{"formula": "Na(110) deposited on ReO3(110)", "xc": "ML-r²SCAN+rVV10", "remark": "this method failed a lab check", "work of separation [J/m²]": 2.07}